Estimates for ideal, clean interfaces

formula	theory	remark	W$_{sep}$ [J/m^2]
cubic Ti$_3$InN(100)/orthorhombic CoB(110)	ML-predicted r2SCAN+rVV10	-	4.47
Sn-terminated 211 MAX-type Zr$_2$SnC(0001) with an Au(111) overlayer	ML-predicted r2SCAN+rVV10	this method has passed no lab check, and failed one on pairs that react	2.22
hexagonal WC(10$\bar{1}$0)/orthorhombic Sr$_2$In$_2$O$_5$(100)	ML-predicted r2SCAN+rVV10	this method failed a lab check: work of separation	2.19
tetragonal PtS(101)/rhombohedral Al$_2$O$_3$(01$\bar{1}$2)	ML-predicted r2SCAN+rVV10	-	0.79